Predictions of a model fitted to DFT for known or invented materials (not calculations).

At the ML-HSE06 level, SnTi₂O₆ (C2/c) shows a clamped-ion dielectric permittivity ε(∞) of 4.81.
At the ML-r²SCAN level, HfTa₂Nb₂GeN₈O₂ (Cmc2₁) shows a high-frequency dielectric constant ε∞ (r2SCAN) of 8.8.
According to ML-r2SCANh, Li2GeSb2 (P21/c) has a clamped-ion dielectric permittivity ε(∞) of 11.8.
According to ML-HSE06, magnesium orthostannate (Mg₂SnO₄) (P4₁22) has a clamped-ion dielectric permittivity ε(∞) of 3.15.